ML-r²SCAN+rVV10 predicts that BaSbF₇ (P-1) has a cohesive energy per atom of 4.4 eV per atom.
ML-DFT (r2SCAN) gives CsHMoO4 (P21/c) a polaron binding energy for electrons of 307 meV.